ML-HSE06 gives trigonal CsFeCr2O8 in P-3 an electronic permittivity of 3.49. ML-r2SCAN gives an orthorhombic ZnB2S4(103) slab in P2_12_12_1 a surface energy of 0.38 J/m2. ML-HSE06 + spin-orbit coupling predicts that the InAs/MgSe heterojunction, coherently strained to (001)-oriented InP (remark: this method failed a lab check) has an electron barrier from the first layer into the second of 1.22 eV. ML-r2SCAN predicts that monoclinic Pd3Pt2Bi2 in C2/m has a shear modulus of 22.6 GPa. ML-HSE06 predicts that tetragonal La11Se12S4 in P-4 has a predicted band gap of 0.00 eV. ML-r²SCAN with HSE06 band edges gives Cl on O's site in CaV2O6 in C2/m (remark: further charges may be stable) a transition level above valence band (0/-1) of 4.45 eV. ML-r2SCAN predicts that an orthorhombic Li2GeO3(110) slab in Cmc2_1 (from the bulk band edges) has an ionization energy of 6.84 eV. ML-r²SCAN+rVV10 predicts that Ru(0001) on a TaN-ended ε-Fe2N-structured Ta2N(−12−11) substrate (remark: this method failed a lab check) has a work of separation of 4.96 J/m². ML-r2SCAN gives a-HfSiO4 with a Si3Ir overlayer (remark: a learned potential made the glass; this method failed a lab check) an effective work function of 4.25 eV. ML-HSE06 predicts that the (103) surface of AgCoIn2S4 in I-42m (from the bulk band edges) has an ionization energy of 6.11 eV. ML-r2SCAN gives monoclinic Sc6SbAs3S2 in C2/m a plasma frequency of 3.84 eV. ML-r²SCAN+rVV10 predicts that a tetragonal Ba2WS5(110) slab in I4mm has an ionization energy of 5.19 eV. ML-r2SCAN gives a monoclinic Na5ReO6(101) slab in C2/m an ionization energy of 4.34 eV. ML-r²SCAN with HSE06 band edges gives the Ti3AlC2–Si(001) interface, with interfacial Mo (remark: this method failed a lab check) an electron barrier of 0.35 eV. ML-HSE06 gives triclinic BaLaMgWO5N in P1 an electronic permittivity of 4.54. ML-r2SCAN gives rhombohedral Sc4Se5 in R3m a formation energy of -1.89 eV/atom. ML-r²SCAN with HSE06 band edges gives the Li_Mg defect in monoclinic Mg6SeS5 in C2/m (in the growth that favours it most) (remark: further charges may be stable) a formation energy with Fermi level in mid gap of -0.35 eV. ML-HSE06, on the structure from r²SCAN predicts that orthorhombic Mg2Zr5Zn3O15 in Pbam has an electronic permittivity in HSE06 of 3.85. ML-r2SCAN gives a tetragonal Hf2In3(112) slab in P4/m a surface energy of 1.20 J/m2. ML-r²SCAN+U gives orthorhombic MnInO(AsO4) in Pnma (at 300 K) an isotopically pure lattice thermal conductivity of 3.01 W/(m K). ML-r2SCAN predicts that amorphous tellurium niobium oxide (Te0.64Nb0.36O2.18) (remark: a learned potential made the glass) has a static dielectric constant of 26.1. an ML model of the study of a defect (r²SCAN, against HSE06's band edges, with one trapped carrier's self-interaction removed) predicts that the O_Te defect in orthorhombic CdTe in Pmmn (remark: further charges may be stable) has a defect's formation energy in mid-gap, under the growth that favours it of 1.21 eV. ML-r2SCAN gives a-ZrO2 with a crystalline Pd3Ir overlayer, interfacial oxygen 4.5 nm⁻² (remark: a learned potential made the glass) a unrelaxed work of separation of 2.02 J/m². ML-r2SCAN gives amorphous AlTaTiON (24.8 at.% Al, 11 at.% Ta, 2.3 at.% Ti, 47 at.% O and 14.9 at.% N) (remark: a learned potential made the glass) a formation energy of -2.55 eV/atom.